# Approximate values from a learned model for real and hypothetical materials (not simulated directly)

Si0.83Al0.17OxNy glass (N/(N+O) = 0.39) was studied in ML-r2SCAN (remark: a learned potential made the glass), where its estimated band gap E_g including band-tail states equals 3.74 eV. Si0.78Sc0.22OxNy glass (N/(N+O) = 0.36) was studied in ML-r2SCAN (remark: a learned potential made the glass), where its estimated band gap E_g including band-tail states equals 3.15 eV. Si0.78Sc0.15Y0.07O1.89 glass was studied in ML-HSE06 (remark: a learned potential made the glass), where its estimated band gap E_g including band-tail states equals 5.84 eV. amorphous Si52Al25Y23 oxide was studied in ML-HSE06 (remark: a learned potential made the glass), where its estimated band gap E_g including band-tail states equals 5.76 eV. Within ML-HSE06, Ga0.57Al0.35Ti0.08O1.54 glass (remark: a learned potential made the glass) is found to have an estimated band gap E_g including band-tail states of 4.47 eV. Within ML-HSE06, As49S32Se19 glass (remark: a learned potential made the glass) is found to have an estimated E_g (without band tails) of 2.28 eV. Within ML-HSE06, Ge38Si12Te50 glass (remark: a learned potential made the glass) is found to have an estimated E_g (without band tails) of 1.35 eV. Within ML-HSE06, amorphous Si72La14Al14 oxide (remark: a learned potential made the glass) is found to have an estimated band gap E_g including band-tail states of 5.75 eV. Mg0.63Si0.31Al0.06O1.34 glass was studied in ML-r2SCAN (remark: a learned potential made the glass), where its estimated band gap E_g including band-tail states equals 4.04 eV. Within ML-r2SCAN, Si0.54La0.46O1.77 glass (remark: a learned potential made the glass) is found to have an estimated band gap E_g including band-tail states of 4.56 eV. amorphous Si61La32Sc7 oxide was studied in ML-HSE06 (remark: a learned potential made the glass), where its estimated band gap E_g including band-tail states equals 5.81 eV. Ga0.74Mg0.26OxNy glass (N/(N+O) = 0.26) was studied in ML-r2SCAN (remark: a learned potential made the glass), where its estimated band gap E_g including band-tail states equals 2.45 eV. Within ML-r2SCAN, amorphous Si88Sc12 oxide (remark: a learned potential made the glass) is found to have an estimated band gap E_g including band-tail states of 4.73 eV. Within ML-HSE06, As12S26Sb34Te28 glass (remark: a learned potential made the glass) is found to have an estimated E_g (without band tails) of 1.60 eV. Ga7Ge51Sb14Se28 glass was studied in ML-r2SCAN+D3 (remark: a learned potential made the glass), where its estimated E_g (without band tails) equals 1.24 eV. Within ML-r2SCAN+D3, As14Sb20Te66 glass (remark: a learned potential made the glass) is found to have an estimated E_g (without band tails) of 0.90 eV. Within ML-HSE06, Ge13S60Si20Te7 glass (remark: a learned potential made the glass) is found to have an estimated E_g (without band tails) of 2.87 eV. Within ML-r2SCAN, amorphous As95Mg5 oxynitride with 31% N (remark: a learned potential made the glass) is found to have an estimated band gap E_g including band-tail states of 2.42 eV. Within ML-r2SCAN+D3, amorphous As42Ga9Ge12S37 (remark: a learned potential made the glass) is found to have an estimated E_g (without band tails) of 1.59 eV. amorphous Si37Sb14Te49 was studied in ML-HSE06 (remark: a learned potential made the glass), where its estimated E_g (without band tails) equals 1.58 eV. As20Sb27Se36Te17 glass was studied in ML-r2SCAN+D3 (remark: a learned potential made the glass), where its estimated E_g (without band tails) equals 1.28 eV. glassy Ga69Sb31 was studied in ML-HSE06 (remark: a learned potential made the glass), where its estimated E_g (without band tails) equals 1.56 eV. Si0.38Ta0.36Mg0.23Ti0.03O1.95 glass was studied in ML-r2SCAN (remark: a learned potential made the glass), where its estimated band gap E_g including band-tail states equals 3.68 eV. As52Ga10S38 glass was studied in ML-HSE06 (remark: a learned potential made the glass), where its estimated E_g (without band tails) equals 1.98 eV. Within ML-HSE06, Si0.35Mg0.34Y0.23Ti0.08OxNy glass (N/(N+O) = 0.31) (remark: a learned potential made the glass) is found to have an estimated band gap E_g including band-tail states of 3.64 eV. Ge16Si5Te79 glass was studied in ML-r2SCAN+D3 (remark: a learned potential made the glass), where its estimated E_g (without band tails) equals 0.96 eV. Ge43Se9Te48 glass was studied in ML-HSE06 (remark: a learned potential made the glass), where its estimated E_g (without band tails) equals 1.28 eV. Within ML-HSE06, S89Si11 glass (remark: a learned potential made the glass) is found to have an estimated E_g (without band tails) of 3.42 eV. As43Ga17Se17Te23 glass was studied in ML-r2SCAN+D3 (remark: a learned potential made the glass), where its estimated E_g (without band tails) equals 1.28 eV. Within ML-HSE06, La0.49Si0.39Ti0.12O1.755 glass (remark: a learned potential made the glass) is found to have an estimated band gap E_g including band-tail states of 5.03 eV. As26Ge6Se55Si13 glass was studied in ML-r2SCAN+D3 (remark: a learned potential made the glass), where its estimated E_g (without band tails) equals 1.85 eV. Ga18Se82 glass was studied in ML-HSE06 (remark: a learned potential made the glass), where its estimated E_g (without band tails) equals 1.84 eV.